Approximate values from a learned model (not calculations).

We ran ML-r2SCAN+rVV10 on amorphous Mo81Ga19 oxynitride with 16% N (remark: a learned potential made the glass) and found that its energy of formation is -2.1 eV/atom. When the Zr6TeS17 (201) surface in Pm is calculated with ML-RPBE, the S adsorption energy (RPBE) is 0.5 eV. When TiMoN4H2 in Pm is calculated with ML-HSE06 hybrid DFT, the predicted bandgap energy is 1.9 eV. We ran ML-r2SCAN meta-GGA on the Ta16Ti7Te (103) surface in P4/mmm and found that its surface formation energy is 2.2 J m-2. We ran ML-evGW0 on GaZrTaO6 in P42nm and found that its predicted bandgap energy is 5.1 eV. When VOs in C2/m is calculated with ML-r2SCAN meta-GGA, the formation enthalpy is -0.3 eV/atom. We ran ML-r2SCAN+rVV10 on O3Pd4Sb4 in Immm and found that its plasma energy is 3.2 eV. When cubic ZrRh3(110) grown on tetragonal Bi2O2Te(103) is calculated with ML-r2SCAN+rVV10 (remark: this method failed a lab check), the work of separation (WoS) is 2.5 J m-2. When V2RhC2 in I4/mmm is calculated with ML-r2SCAN meta-GGA, the plasma energy is 4.7 eV. When Li3Sc3TiSe8 in R-3m is calculated with ML-r2SCAN+rVV10 (remark: without LO-TO splitting), the maximum zone-center phonon frequency (no LO-TO splitting) is 322 cm-1. We ran ML-r2SCAN meta-GGA on ScRuPdSi2 in I-4m2 and found that its shear modulus μ is 79 GPa. We ran ML-r2SCAN with hybrid band edges on amorphous Sn0.6Ti0.4O2 on monolayer MoSe2 (remark: a learned potential made the glass; this method failed a lab check) and found that its conduction band offset ΔE_c (positive if lower in the semiconductor) is -0.6 eV.